Estimated by a model fitted to DFT

HfSiO4 (space group I41/amd), C on O's site next to Zn on Hf's site by surrogate HSE06 (remark: shallow levels aren't counted) → (-2/-3) level relative to the valence band maximum 4.65 eV
c-silicon, complex of a manganese interstitial and a vanadium interstitial by ML-estimated HSE06 → binding energy of the complex (energy cost of separating the pair) for Fermi energy at the valence band edge -0.2 eV
hafnium oxide (space group No. 29), nearest-neighbor W_Hf–H_i pair by ML-HSE06 → binding energy of the complex (energy cost of separating the pair) for (W_Hf–H_i)⁻⁴ formed from W_Hf⁻³ + H_i⁻¹ 0.14 eV
silicon carbide (space group No. 186), silicon-vacancy-assisted migration of silicon-site zirconium, 4H, q=-2 by estimated HSE06 → migration barrier 3.77 eV
Al2O3 (space group R-3c), Cl migration by the interstitial mechanism, corundum, charge +3 by ML-estimated r2SCAN → migration barrier 2.8 eV
bixbyite indium oxide (space group No. 206), nearest-neighbor Br_O–W_In pair by surrogate HSE06 → binding energy of the complex (energy cost of separating the pair) for Fermi level at the host's own trapped hole's level -1.7 eV
β-gallium oxide, nearest-neighbor Se_O–O_i pair by ML-HSE06 → binding energy of the complex (energy cost of separating the pair) for (Se_O–O_i)⁰ formed from Se_O⁰ + O_i⁰ 0.38 eV
wurtzite gallium nitride, nearest-neighbor Sc_Ga–Y_Ga pair by ML-estimated HSE06 → binding energy of the complex (energy cost of separating the pair) for neutral pair from neutral constituents 0 eV
HZO (space group No. 7), nearest-neighbor Al_Zr–Va_Zr pair, ordered arrangement of the alloy atoms by ML-estimated HSE06 → binding energy of the complex (energy cost of separating the pair) for (Al_Zr–Va_Zr)⁻³ formed from Al_Zr⁻¹ + Va_Zr⁻² 0.64 eV
zirconia (space group No. 14), aluminum diffusing interstitially, monoclinic, q=+1 by surrogate HSE06 → migration barrier 2.5 eV
tetragonal strontium titanate, nearest-neighbor Fe_Ti–La_Ti pair by ML-estimated HSE06 → binding energy of the complex (energy cost of separating the pair) for (Fe_Ti–La_Ti)⁺¹ formed from Fe_Ti⁺¹ + La_Ti⁰ 0.29 eV
IGZO (space group No. 10), aluminum diffusing interstitially, ordered crystalline, q=+1 by ML-r2SCAN → migration barrier 1.2 eV
α-quartz silica (space group No. 154), complex of carbon at the silicon position and a vanadium interstitial by estimated HSE06 → binding energy of the complex (energy cost of separating the pair) for (C_Si–vanadium_i)⁻¹ formed from C_Si⁰ + vanadium_i⁻¹ 2.49 eV
A-lanthanum oxide, nearest-neighbor Ti_La–Cu_i pair by ML-estimated HSE06 (remark: shallow levels aren't counted) → (0/-2) level relative to the valence band maximum 4.71 eV
Cu2O (space group Pn-3m), Re on Cu's site next to interstitial Cr by ML-predicted HSE06 → binding energy of the complex (energy cost of separating the pair) for (Re_Cu–Cr_i)⁰ formed from Re_Cu⁰ + Cr_i⁰ 0.53 eV
h-boron nitride, nearest-neighbor C_i–Co_i pair by estimated HSE06 (remark: shallow levels aren't counted) → (+1/0) level relative to the valence band maximum 2.61 eV
zinc-blende GaAs (space group F-43m), As on Ga's site next to Mn on Ga's site by estimated HSE06 → binding energy of the complex (energy cost of separating the pair) for (As_Ga–Mn_Ga)⁰ formed from As_Ga⁺¹ + Mn_Ga⁻¹ 0.5 eV